# Predictions of a model fitted to DFT

Task: estimate the ML-r²SCAN with HSE06 band edges result for ScRh3/diamond(110) (remark: this method failed a lab check).
Answer: n-type barrier height 4.22 eV

Task: estimate the ML-r²SCAN with HSE06 band edges result for Nb2AlC on AlGaN2(10-10) (remark: this method failed a lab check).
Answer: n-type barrier height 1.76 eV

Task: estimate the ML-r²SCAN with HSE06 band edges result for TaIr/InAs(001) (remark: this method failed a lab check).
Answer: n-type barrier height -0.36 eV

Task: estimate the ML-r²SCAN with HSE06 band edges result for ScCu/GaN(000-1) (remark: this method failed a lab check).
Answer: n-type barrier height 0.23 eV

Task: estimate the ML-r²SCAN with HSE06 band edges result for MgAg/ZnO(000-1) (remark: this method failed a lab check).
Answer: n-type barrier height 0.05 eV

Q: What does ML-r²SCAN with HSE06 band edges give for CoAs/GaN(000-1) (remark: this method failed a lab check)?
A: The n-type barrier height is 1.04 eV.

Q: What does ML-r²SCAN with HSE06 band edges give for Nb3Ge/β-Ga2O3(100) (remark: this method failed a lab check)?
A: The n-type barrier height is 0.33 eV.

Q: What does ML-r²SCAN with HSE06 band edges give for Zr2Pd/Si(110) (remark: this method failed a lab check)?
A: The n-type barrier height is 0.34 eV.

Task: estimate the ML-r²SCAN with HSE06 band edges result for La5Si3/GaAs(110) (remark: this method failed a lab check).
Answer: n-type barrier height 0.57 eV

Task: estimate the ML-r²SCAN with HSE06 band edges result for YGa6/Ge(111) (remark: this method failed a lab check).
Answer: n-type barrier height 0.41 eV

Task: estimate the ML-r²SCAN with HSE06 band edges result for Mo3Si/6H-SiC(000-1) (remark: this method failed a lab check).
Answer: n-type barrier height 1.22 eV

Q: What does ML-r²SCAN with HSE06 band edges give for NbIr/InAlP2(001) (remark: this method failed a lab check)?
A: The n-type barrier height is 0.97 eV.

Task: estimate the ML-r²SCAN with HSE06 band edges result for Zr2Ni on Ge(110) (remark: this method failed a lab check).
Answer: n-type barrier height 0.55 eV

Q: What does ML-r²SCAN with HSE06 band edges give for NiZn/F-terminated diamond(110) (remark: this method failed a lab check)?
A: The n-type barrier height is 0.72 eV.

Task: estimate the ML-r²SCAN with HSE06 band edges result for ScRu/diamond(110) (remark: this method failed a lab check).
Answer: n-type barrier height 4.34 eV

Task: estimate the ML-r²SCAN with HSE06 band edges result for HfZn2/InAs(001) (remark: this method failed a lab check).
Answer: n-type barrier height -0.45 eV

Task: estimate the ML-r²SCAN with HSE06 band edges result for LaRh2 on InGaP2(110) (remark: this method failed a lab check).
Answer: n-type barrier height 0.78 eV

Task: estimate the ML-r²SCAN with HSE06 band edges result for ScB12/β-Ga2O3(100) (remark: this method failed a lab check).
Answer: n-type barrier height 0.11 eV

Q: What does ML-r²SCAN with HSE06 band edges give for ScH2/Ge(001) (remark: this method failed a lab check)?
A: The n-type barrier height is 0.38 eV.

Q: What does ML-r²SCAN with HSE06 band edges give for Sb/AlGaN2(10-10) (remark: this method failed a lab check)?
A: The n-type barrier height is 1.69 eV.

Q: What does ML-r²SCAN with HSE06 band edges give for TiZn2/c-BN(001) (remark: this method failed a lab check)?
A: The n-type barrier height is 3.06 eV.

Q: What does ML-r²SCAN with HSE06 band edges give for LaB6/GaP(001) (remark: this method failed a lab check)?
A: The n-type barrier height is 1.01 eV.

Q: What does ML-r²SCAN with HSE06 band edges give for RhTe2/InP(110) (remark: this method failed a lab check)?
A: The n-type barrier height is 0.48 eV.

Task: estimate the ML-r²SCAN with HSE06 band edges result for Y2In/β-Ga2O3(001) (remark: this method failed a lab check).
Answer: n-type barrier height -0.07 eV